crystal, theory, remark, W_sep [J/m2]
bilayer CoSb2O3Br2, ML-r2SCAN+rVV10, this method failed a lab check, 0.251
bilayer V2Se, ML-r2SCAN+rVV10, this method failed a lab check, 0.489
2L-PtNBr, ML-r2SCAN+rVV10, this method failed a lab check, 0.282
bilayer V2Te3, ML-r2SCAN+rVV10, this method failed a lab check, 0.343
bilayer NbMnTe3, ML-r2SCAN+rVV10, this method failed a lab check, 0.341
2L-ThS3, ML-r2SCAN+rVV10, this method failed a lab check, 0.279
2L-HgPSe3, ML-r2SCAN+rVV10, this method failed a lab check, 0.272
2L-TaBr2Cl2, ML-r2SCAN+rVV10, this method failed a lab check, 0.204
2L-ZrMnS4, ML-r2SCAN+rVV10, this method failed a lab check, 0.296
bilayer InSiTe3, ML-r2SCAN+rVV10, this method failed a lab check, 0.260
bilayer MnPHO3, ML-r2SCAN+rVV10, this method failed a lab check, 0.284
2L-NiAs2Pt4, ML-r2SCAN+rVV10, this method failed a lab check, 0.506
2L-La2SeI2, ML-r2SCAN+rVV10, this method failed a lab check, 0.206
2L-SbI3, ML-r2SCAN+rVV10, this method failed a lab check, 0.192
2L-NiPS3, ML-r2SCAN+rVV10, this method failed a lab check, 0.276
bilayer AgC2N2H2Te2I, ML-r2SCAN+rVV10, this method failed a lab check, 0.286